Calculated results with some random noise added

| Crystal | Space group | Case | Theory | Remark | Result |
|---|---|---|---|---|---|
| monoclinic HfO2 | P21/c | C on O's site next to interstitial F | approximate HSE06 hybrid DFT | C_O–F_i(+5) can rearrange into a lower defect; C_O–F_i(+5) may not be converged; C_O–F_i(+4) can rearrange into a lower defect; C_O–F_i can rearrange into a lower defect | transition level (5+/4+) above E_v 1.9 eV |
| m-O₂Zr | - | Ga–La defect pair (Ga(Zr)–La(Zr)) | approximate HSE06 hybrid DFT | the host may rearrange around Ga_Zr–La_Zr(0) | transition level (0/2−) above E_v 1 eV |
| wurtzite AlN | P63mc | C on N's site next to a vacancy of Al | approximate HSE06 hybrid DFT | C_N–v_Al(+4) can rearrange into a lower defect; C_N–v_Al(+4) may not be converged; C_N–v_Al(+3) can rearrange into a lower defect; C_N–v_Al(+3) may not be converged; C_N–v_Al can rearrange into a lower defect | transition level (4+/3+) above E_v 0.91 eV |
| corundum (Al₂O₃) | - | Fe-for-Al substitution (Fe(Al)) | approximate HSE06 hybrid DFT | - | double acceptor level (1−/2−) above E_v 8.22 eV |